formula  symmetry  case  method  remark  formation energy in the 0 charge state with the Fermi level at the valence band maximum [eV]
HfSe2  P-3m1, No. 164  F_Se, at the defect's most favorable μ limit  ML-r2SCAN+rVV10 with HSE06 band edges  further charges may be stable  1.1
InGaO3  P63/mmc, No. 194  Mg_Ga, at the defect's most favorable μ limit  ML-r2SCAN with HSE06 band edges  further charges may be stable  2.0
YTaO4  P2/c, No. 13  C_O, at the defect's most favorable μ limit  ML-r2SCAN with HSE06 band edges  further charges may be stable  4.1
Sb4(P2Se6)3  P21/c  Li on Se's site, in the growth that favours it most  ML-r2SCAN+rVV10 with HSE06 band edges  further charges may be stable  1.3